Estimates, from a fitted model

The ML-estimated mean atomic volume of SrFeS2 is 22.2 Å³.

A: Pt0.2O0.8 has an ML-estimated forbidden gap of 1.29 electron volts.

HgN2 datasheet
ML-estimated bulk modulus (typ.): 26 GPa

Specification: ML-estimated atomic volume of Tb2ZnZr2S2O14, 12.9 Å³

The ML-estimated unit-cell parameter c characteristic of DyMn11.95Fe0.05 (I4/mmm) is 4.589 Å.

Among its properties, InAsS has an ML-estimated band gap of 1.02 electron-volts.

Sample: YAl7Ni3. Known ML-estimated characteristic Debye temperature: 660 kelvin.

We note that K2BPWO8 has an ML-estimated average volume per atom of 13.06 Å³.

Figure 3. Structure of Dy2H, whose ML-estimated atomic volume is 21.4 Å³.

The ML-estimated c-axis length of P63/mcm ZrBr2.7265Cl0.1435 is on the order of 0.949 nm.

Eu3Bi4O9 features an ML-estimated band gap of 1.6 eV.

The room-temperature ML-estimated band gap of Cs0.5Hg0.5F is 3.42 eV.